Calculated results with some random noise added

We ran approximate HSE06 on a Mg–vacancy defect pair (Mg_Al–Vac_Al) in alpha-alumina (remark: Mg_Al–v_Al can rearrange into a lower defect; v_Al can rearrange into a lower defect) and found that its E_bind (isolated defects minus complex) for (Mg_Al–Vac_Al)^{-} formed from Mg_Al^{-} + Vac_Al^{0} is 0.41 eV.
When an O–Si defect pair (O_N–Si_B) in h-boron nitride is calculated with approximate HSE06, the E_bind (isolated defects minus complex) for (O_N–Si_B)^{+} formed from O_N^{+} + Si_B^{0} is 0.51 eV.
When a F–vacancy defect pair (F_O–Vac_Ga) in monoclinic gallium oxide is calculated with approximate HSE06, the E_CBM - E(0/+) is 2.58 eV.
When a Ba–W defect pair (Ba_Hf–W_Hf) in m-hafnium oxide is calculated with approximate HSE06 (remark: the host may rearrange around Ba_Hf–W_Hf(+2); the host may rearrange around Ba_Hf(0)), the E_bind (isolated defects minus complex) for (Ba_Hf–W_Hf)^{2+} formed from Ba_Hf^{0} + W_Hf^{2+} is -0.2 eV.
When a Ga–In defect pair (Ga_As–In_Ga) in cubic gallium arsenide is calculated with approximate HSE06, the E(0/+) - E_VBM is -0.03 eV.
When a Na–vacancy defect pair (Na_Ca–Vac_Ca) in calcium fluoride [Fm-3m] is calculated with approximate HSE06 (remark: the host may rearrange around Na_Ca–v_Ca(0); the host may rearrange around Na_Ca–v_Ca(-1)), the E(-/0) - E_VBM is 1.4 eV.
We ran approximate HSE06 on diffusion of interstitial Al in rutile tin dioxide [P42/mnm] (triply positive) and found that its migration barrier along [0 0 1] is 0.17 eV.
We ran approximate HSE06 on an As–F defect pair (As_Si–F_O) in alpha-quartz silica and found that its E(0/2+) - E_VBM is 1.62 eV.
We ran approximate r2SCAN on diffusion of interstitial Au in 3C-silicon carbide [F-43m] (singly positive) and found that its ΔE_m for 3D migration is 1.83 eV.
When a Ga–In defect pair (Ga_Si–In_Si) in diamond cubic silicon [Fd-3m] is calculated with approximate HSE06, the E_bind (isolated defects minus complex) for p-type limit, E_F = E_v is 0.83 eV.
We ran approximate HSE06 on a Ca–Ge defect pair (Ca_Zr–Ge_Zr) in m-zirconia and found that its E_bind (isolated defects minus complex) for E_F = E_v + E_g/2 is 0.19 eV.
When Vac_O-mediated C_O diffusion in zircon-type hafnium silicate [I41/amd] (net charge 0) is calculated with approximate r2SCAN (remark: In r2SCAN a form with the empty site further from the guest, or the host further rearranged, lies up to 0.8 eV below the lowest compact form), the migration barrier along [1 0 0] is 2.09 eV.
When Be on Al's site next to C on N's site in wurtzite AlN [P63mc] is calculated with approximate HSE06 (remark: Be_Al–C_N(+4) may not be converged), the E(0/4+) - E_VBM is 1.16 eV.
We ran approximate HSE06 on diffusion of interstitial Ti in cuprite cuprous oxide [Pn-3m] (doubly positive) (remark: At the lowest form or the saddle a carrier is only weakly bound, and spreads over much of the supercell; The lowest form's or the saddle's largest moves, in the smaller cell and then in HSE06, add up to over 0.8 Å, so HSE06's value is less sure; At the highest saddle the closed shell isn't the lowest electronic state) and found that its ΔE_m for 3D migration is 1.18 eV.
We ran approximate HSE06 on a Na–Na defect pair (Na_Mg–Na_Mg) in B1 magnesium oxide and found that its E_bind (isolated defects minus complex) for (Na_Mg–Na_Mg)^{0} formed from Na_Mg^{0} + Na_Mg^{0} is 0.85 eV.
When a Fe–vacancy defect pair (Fe_Ga–Vac_N) in wurtzite gallium nitride [P63mc] is calculated with approximate HSE06, the E_bind (isolated defects minus complex) for (Fe_Ga–Vac_N)^{+} formed from Fe_Ga^{0} + Vac_N^{+} is 0.09 eV.